Estimates for ideal, clean interfaces

compound & theory & remark & work of separation [J/m²] \\
\hline
rutile-type IrO$_2$(100)/cubic ZnAl$_2$O$_4$(110) interface & surrogate r2SCAN+rVV10 & this method failed a lab check: work of separation & 2.48 \\
hexagonal Pr(0001)/hexagonal MoS$_2$(0001) interface & surrogate r2SCAN+rVV10 & this method failed a lab check: work of separation & 1.43 \\
B1 MgO(100)/cubic ScAuSn(100) interface & surrogate r2SCAN+rVV10 & - & 0.57 \\
hexagonal LaGa$_2$(0001)/tetragonal Ni$_3$P(110) interface & surrogate r2SCAN+rVV10 & - & 2.66 \\
I4/mmm BaO2(110) on I41/amd ThCl4(001) & surrogate r2SCAN+rVV10 & - & 0.65 \\
Pt(001) on NiGe(210) (MnP structure) & surrogate r2SCAN+rVV10 & this method has passed no lab check, and failed one on pairs that react & 3.63 \\
hexagonal Mo$_2$GaC(10$\bar{1}$2)/CuAu-type NbIr(110) interface & surrogate r2SCAN+rVV10 & - & 4.3 \\
hexagonal NbSe$_2$(0001)/orthorhombic ZnSiN$_2$(100) interface & surrogate r2SCAN+rVV10 & this method failed a lab check: work of separation & 0.83 \\
CrSi2-type NbGe$_2$(0001)/rhombohedral InF$_3$(01$\bar{1}$2) interface & surrogate r2SCAN+rVV10 & this method failed a lab check: work of separation & 1.38 \\
Pmn21 TaIrTe4(001) on R-3m YOF(0001) & surrogate r2SCAN+rVV10 & this method failed a lab check: work of separation & 0.32 \\
P63/mmc Ta4AlC3(0001) on Pnma FeB(110) & surrogate r2SCAN+rVV10 & - & 4.16 \\
tetragonal SrS$_2$(112)/tetragonal Tb$_2$O$_2$Te(103) interface & surrogate r2SCAN+rVV10 & - & 0.86 \\